# Output of a DFT surrogate for known or invented materials

We ran an ML model of a learned potential on Al0.63Y0.37Ox glass and found that its density is 3.88 g/cm³.
We ran an ML model of a learned potential on amorphous Al74Sr15Ta11 oxide and found that its density is 3.93 g/cm³.